Properties predicted by machine learning for known or invented materials

Crystal	Symmetry	System	Functional	Remark	Result
TbSi2SbP8Pt3	P21/c, #14	-	ML-hybrid DFT (HSE06)	4f levels left out	estimated band gap 0.6 eV
V2MnAl2	C2/m, #12	-	ML-DFT (r2SCAN)	-	formation energy from the elements -0.2 eV atom⁻¹
ZnNiBr4	P2/m, #10	-	ML-r2SCAN+U+rVV10	-	effective mass of a hole (m*h) 1.6 m0
monolayer GaSe on Fe(110)	-	-	ML-r2SCAN+rVV10 with HSE06 band edges	this method failed a lab check	n-type barrier height 0.8 eV
C6H5BKN3	P-1, #2	-	ML-HSE06, on the structure from r2SCAN	-	optical dielectric constant ε∞ calculated with HSE06 2.5
SiC	P63mc, #186	Ti on the Si site	an ML model of the study of a defect (r2SCAN, against HSE06's band edges)	further charges may be stable	energy of formation of the defect with the Fermi energy at the gap centre, in the growth limit that favours it 2.3 eV
Sb solute in Ag at 450 K	-	-	ML-DFT (r2SCAN)	-	intergranular segregation free energy -0.2 eV
CoPt(001) contact on cubic hafnium oxide (110)	-	-	ML-r2SCAN+rVV10 with HSE06 band edges	this method failed a lab check	n-type barrier height 1.8 eV
Pt4Cu3Hg2	Cmmm	-	ML-DFT (r2SCAN)	-	estimated band gap 0.0 eV
LiCoO2	R-3m, #166	-	ML-r2SCAN+U	-	conduction-band effective mass 1.6 m0
K2Pd3O4	P-6m2, #187	neutral O vacancy, O-rich	ML-DFT (r2SCAN)	-	ΔEf 2.7 eV
Ti3Ni in contact with a-Al2O3	-	-	ML-DFT (r2SCAN)	a learned potential made the glass	work of separation W_sep without relaxation 3.6 J/m^2
ordered Mg0.2Cd0.8Te	I-4m2, #119	In on the Cd site	ML-hybrid DFT (HSE06)	further charges may be stable	(+/0) charge transition level above the VBM 1.8 eV
Bi2Ge3O9	P63/m, #176	Cu on the Bi site, growth conditions giving the lowest defect formation energy	ML-r2SCAN with HSE06 band edges	further charges may be stable	midgap formation energy 1.7 eV
Zn0.4375Mg0.5625S0.6875Te0.3125/GaAs on GaAs0.125P0.875(001)	-	-	ML-HSE06 + SOC	this method failed a lab check	valence band offset Ev(Zn0.4375Mg0.5625S0.6875Te0.3125) − Ev(GaAs) -0.7 eV
glassy Ge76Si24	-	-	ML-r2SCAN+rVV10	a learned potential made the glass	Young modulus 88 GPa